Calculated results with some random noise added

bulk 2H-WS2, complex of a vacancy on the W sublattice and one Re atom in place of a host W atom at nearest-neighbour separation by approximate HSE06 (remark: Re_W–v_W(-3) may not be converged; the donor level of Re_W is probably too deep; v_W(-3) may not be converged) → defect-pair binding energy for Re_W(0) + v_W(-3) → Re_W–v_W(-3) 2.02 eV
wurtzite GaN, one Mn atom in place of a host Ga atom adjacent to Cd on the Ga sublattice by approximate HSE06 → charge-conserving binding energy for Cd_Ga(0) + Mn_Ga(+1) → Cd_Ga–Mn_Ga(+1) 0.66 eV
monoclinic HfO2, one N atom in an interstitial position paired with the Ta-on-Hf substitution at nearest-neighbour distance by approximate HSE06 (remark: Ta_Hf–N_i can rearrange into a lower defect; N_i can rearrange into a lower defect) → binding energy (attraction positive) for Ta_Hf(+1) + N_i(+3) → Ta_Hf–N_i(+4) 0.01 eV
4H-SiC, first-neighbour pair formed by a single F atom replacing C and C at a site normally held by Si by approximate HSE06 → binding energy of the -1 complex 2.4 eV
α-Al2O3 (R-3c), C replacing an Al atom next to N replacing an O atom by approximate HSE06 (remark: C_Al–N_O(+4) has rearranged away from the named sites; N_O(+4) may not be converged) → binding energy at E_F = the valence band's top 1.72 eV
quartz-type GeO2, substitutional N on the O site immediately neighbouring the N_O substitutional defect by approximate HSE06 → binding energy for E_F pinned at the conduction band's bottom -0.35 eV
monoclinic Ga2O3, In_Ga-S_O complex by approximate HSE06 → binding energy with the Fermi level at mid-gap 0.16 eV
silicon, Zn at a site normally held by Si and B on the Si sublattice side by side by approximate HSE06 → fixed-charge binding energy (q = -1) -0.08 eV